Q: What does ML-r2SCAN+rVV10 give for Si0.49La0.44Hf0.07Ox glass (remark: a learned potential made the glass)?
A: The formation energy per atom is -3.43 eV atom⁻¹.

Task: estimate the ML-r2SCAN+rVV10 result for Ge–As–Se glass (12 at.% Ge, 38 at.% As and 50 at.% Se) (remark: a learned potential made the glass).
Answer: formation energy per atom -0.07 eV atom⁻¹

Task: estimate the ML-r2SCAN+rVV10 result for Hf0.51Al0.38Ti0.11Ox glass (remark: a learned potential made the glass).
Answer: formation energy per atom -3.51 eV atom⁻¹

Q: What does ML-r2SCAN+rVV10 give for BCNH glass (atomic ratio B:C:N:H = 14:40:23:23, ρ = 3.152 g/cm³) (remark: a learned potential made the glass)?
A: The formation energy per atom is 0.05 eV atom⁻¹.

Q: What does ML-r2SCAN+rVV10 give for silicon lutetium oxynitride glass (Si0.66Lu0.34O0.822N0.672) (remark: a learned potential made the glass)?
A: The formation energy per atom is -2.32 eV atom⁻¹.

Task: estimate the ML-DFT-r2SCAN result for amorphous Mo51Lu49 (remark: a learned potential made the glass).
Answer: formation energy per atom 0.18 eV atom⁻¹

Task: estimate the ML-r2SCAN+rVV10 result for silicon zirconium aluminum oxynitride glass (Si0.7Zr0.23Al0.07O0.15N1.21) (remark: a learned potential made the glass).
Answer: formation energy per atom -1.42 eV atom⁻¹

Task: estimate the ML-r2SCAN+rVV10 result for Si–As–Se glass (13 at.% Si, 7 at.% As and 80 at.% Se) (remark: a learned potential made the glass).
Answer: formation energy per atom -0.12 eV atom⁻¹

Task: estimate the ML-r2SCAN+rVV10 result for Sn–Ge–Te glass (24 at.% Sn, 18 at.% Ge and 58 at.% Te) (remark: a learned potential made the glass).
Answer: formation energy per atom -0.03 eV atom⁻¹

Task: estimate the ML-DFT-r2SCAN result for glassy Co–Fe–B (43 at.% Co, 30 at.% Fe and 27 at.% B) (remark: a learned potential made the glass).
Answer: formation energy per atom -0.02 eV atom⁻¹

Q: What does ML-r2SCAN+rVV10 give for germanium hafnium silicon lutetium oxynitride glass (Ge0.35Hf0.3Si0.19Lu0.16O1.126N0.53) (remark: a learned potential made the glass)?
A: The formation energy per atom is -2.29 eV atom⁻¹.

Task: estimate the ML-r2SCAN+rVV10 result for Ge–Sb–S glass (22 at.% Ge, 11 at.% Sb and 67 at.% S) (remark: a learned potential made the glass).
Answer: formation energy per atom -0.24 eV atom⁻¹

Task: estimate the ML-DFT-r2SCAN result for glassy Al–W–Zr (71 at.% Al, 18 at.% W and 11 at.% Zr) (remark: a learned potential made the glass).
Answer: formation energy per atom -0.03 eV atom⁻¹

Task: estimate the ML-r2SCAN+rVV10 result for BCH glass (atomic ratio B:C:H = 32:39:29, ρ = 1.436 g/cm³) (remark: a learned potential made the glass).
Answer: formation energy per atom 0.22 eV atom⁻¹

Task: estimate the ML-r2SCAN+rVV10 result for amorphous Hf58Zr36Ba6 oxide (remark: a learned potential made the glass).
Answer: formation energy per atom -3.70 eV atom⁻¹

Task: estimate the ML-r2SCAN+rVV10 result for NH glass (atomic ratio N:H = 94:6, ρ = 2.406 g/cm³) (remark: a learned potential made the glass).
Answer: formation energy per atom 0.01 eV atom⁻¹